Surrogate-model predictions

w-AlN, Li_Al–P_N pair by ML-estimated hybrid DFT (HSE06) => binding energy (positive if they attract) (Li_Al(+1) + P_N(+3) → Li_Al–P_N(+4)) 5.85 eV
2H-WS2 (P63/mmc), C on W's site next to Sn on W's site by surrogate hybrid DFT (HSE06) => binding energy (positive if they attract) (C_W(0) + Sn_W(0) → C_W–Sn_W(0)) 0.55 eV
alpha-GaN, Cl_N–O_N pair by ML-estimated hybrid DFT (HSE06) => binding energy (positive if they attract) (Fermi level at the valence band's top) -0.82 eV
monoclinic Ga₂O₃, La_Ga–P_O pair by estimated hybrid DFT (HSE06) => binding energy (positive if they attract) (La_Ga(0) + P_O(-1) → La_Ga–P_O(-1)) -0.32 eV
beta-Si₃N₄ (P6₃/m, #176), P_Si–Feᵢ pair by ML-hybrid DFT (HSE06) => binding energy (positive if they attract) (P_Si(+1) + Fe_i(+1) → P_Si–Fe_i(+2)) -0.59 eV
4H-SiC, Bi_Si–F_C pair by ML-predicted hybrid DFT (HSE06) => binding energy (positive if they attract) (Bi_Si(+1) + F_C(+1) → Bi_Si–F_C(+2)) 1.33 eV
monoclinic HfO2 (P21/c), vacancy of O next to interstitial N by estimated hybrid DFT (HSE06) => binding energy (positive if they attract) (Fermi level at the conduction band's bottom) 0.59 eV
monoclinic ordered Hf₀.₅Zr₀.₅O₂ (Pc, #7), N_O–Feᵢ pair, ordered mixed crystal by ML-hybrid DFT (HSE06) => binding energy (positive if they attract) (N_O(+4) + Fe_i(+3) → N_O–Fe_i(+7)) -1.07 eV
CuAu-I ordered In₀.₅Ga₀.₅As (P4̄m2, #115), Sn_In–W_Ga pair, ordered mixed crystal by ML-predicted hybrid DFT (HSE06) => binding energy (positive if they attract) (between neutral defects) -0.26 eV
hexagonal La₂O₃, V_La–Cᵢ pair by ML-hybrid DFT (HSE06) => binding energy (positive if they attract) (between neutral defects) 7.32 eV
α-quartz SiO2 (P3221), N on O's site next to interstitial O by ML-hybrid DFT (HSE06) => binding energy (positive if they attract) (N_O(0) + O_i(0) → N_O–O_i(0)) 2.02 eV
2H-WSe₂, Ge_W–Liᵢ pair by ML-predicted hybrid DFT (HSE06) => binding energy (positive if they attract) (Ge_W(-1) + Li_i(+1) → Ge_W–Li_i(0)) 0.47 eV
zircon (ZrSiO₄), B_Zr–Cᵢ pair by ML-estimated hybrid DFT (HSE06) => binding energy (positive if they attract) (B_Zr(-1) + C_i(-2) → B_Zr–C_i(-3)) 1.08 eV
B1 MgO, Cd_Mg–P_O pair by estimated hybrid DFT (HSE06) => binding energy (positive if they attract) (Cd_Mg(+1) + P_O(+3) → Cd_Mg–P_O(+4)) 0.33 eV
bixbyite In₂O₃ (Ia3̄, #206), Be_In–Mg_In pair by ML-predicted hybrid DFT (HSE06) => binding energy (positive if they attract) (between neutral defects) 0.93 eV
monoclinic ZrO₂ (P2₁/c, #14), Y_Zr–V_Zr pair by ML-predicted hybrid DFT (HSE06) => binding energy (positive if they attract) (Y_Zr(-1) + v_Zr(-2) → Y_Zr–v_Zr(-3)) 0.07 eV
rutile GeO₂, Mg_Ge–N_O pair by surrogate hybrid DFT (HSE06) => binding energy (positive if they attract) (Fermi level at mid-gap) -0.15 eV
wurtzite ZnO, Cl_O–Naᵢ pair by ML-predicted hybrid DFT (HSE06) => binding energy (positive if they attract) (Fermi level at the valence band's top) -0.43 eV
zinc-blende InP (F-43m), Se on P's site next to interstitial Fe by ML-predicted hybrid DFT (HSE06) => binding energy (positive if they attract) (Se_P(+1) + Fe_i(0) → Se_P–Fe_i(+1)) 0.05 eV
diamond cubic Si (Fd3̄m, #227), Au_Si–Nᵢ pair by surrogate hybrid DFT (HSE06) => binding energy (positive if they attract) (Au_Si(0) + N_i(0) → Au_Si–N_i(0)) 1.46 eV
2H-MoS₂, Y_Mo–Feᵢ pair by ML-hybrid DFT (HSE06) => binding energy (positive if they attract) (Fermi level at mid-gap) 1.38 eV
rutile SnO2 (P42/mnm), Ga on Sn's site next to Na on Sn's site by ML-predicted hybrid DFT (HSE06) => binding energy (positive if they attract) (Ga_Sn(0) + Na_Sn(0) → Ga_Sn–Na_Sn(0)) 1.35 eV
zinc-blende GaAs (F-43m), Se on As's site next to interstitial Cl by surrogate hybrid DFT (HSE06) => binding energy (positive if they attract) (Se_As(+1) + Cl_i(+1) → Se_As–Cl_i(+2)) -0.15 eV
CaF2 (Fm-3m), Hf on Ca's site next to interstitial Be by ML-estimated hybrid DFT (HSE06) => binding energy (positive if they attract) (Hf_Ca(-1) + Be_i(0) → Hf_Ca–Be_i(-1)) 0.66 eV
h-BN (P63/mmc), Hf on B's site next to Si on B's site by estimated hybrid DFT (HSE06) => binding energy (positive if they attract) (Fermi level at the conduction band's bottom) 0.83 eV
alpha-SnO (P4/nmm, #129), Cl_O–Ge_Sn pair by ML-estimated hybrid DFT (HSE06) => binding energy (positive if they attract) (Cl_O(+1) + Ge_Sn(0) → Cl_O–Ge_Sn(+1)) 0.03 eV
C (Fd-3m), interstitial C next to interstitial vanadium (V, which isn't a vacancy) by surrogate hybrid DFT (HSE06) => binding energy (positive if they attract) (C_i(0) + vanadium_i(0) → C_i–vanadium_i(0)) 5.61 eV
zinc blende GaSb, Ta_Ga–Cuᵢ pair by surrogate hybrid DFT (HSE06) => binding energy (positive if they attract) (Fermi level at the valence band's top) 0.19 eV
alpha-Al₂O₃, Si_O–Zr_Al pair by ML-hybrid DFT (HSE06) => binding energy (positive if they attract) (Si_O(-2) + Zr_Al(+1) → Si_O–Zr_Al(-1)) 2.09 eV
zinc blende BAs, Hf_B–V_B pair by ML-estimated hybrid DFT (HSE06) => binding energy (positive if they attract) (Hf_B(+1) + v_B(0) → Hf_B–v_B(+1)) 0.85 eV
α-Ge, Te_Ge–Niᵢ pair by ML-predicted hybrid DFT (HSE06) => binding energy (positive if they attract) (Te_Ge(+2) + Ni_i(0) → Te_Ge–Ni_i(+2)) -0.08 eV
cubic Y₂O₃ (Ia3̄, #206), Ca_Y–Liᵢ pair by ML-predicted hybrid DFT (HSE06) => binding energy (positive if they attract) (Ca_Y(-1) + Li_i(+1) → Ca_Y–Li_i(0)) 0.47 eV